Machine-learning estimates, not calculations

- TaN(10-10) [P-6m2] deposited on orthorhombic Te2SO7(010): ML-r2SCAN+rVV10 (remark: this method failed a lab check: work of separation) work of separation 0.58 J/m^2
- interface between Pt(111) and tetragonal zirconia-structured ZrO2(101): ML-r2SCAN+rVV10 (remark: this method failed a lab check: a work of adhesion's change between two substrates) work of separation 1.29 J/m^2
- tetragonal MoO2(100) deposited on rhombohedral NiS(02-21): ML-r2SCAN+rVV10 work of separation 0.74 J/m^2
- orthorhombic Pt3Ge2(100) deposited on tetragonal SrZnF4(112): ML-r2SCAN+rVV10 (remark: this method failed a lab check: work of separation) work of separation 0.86 J/m^2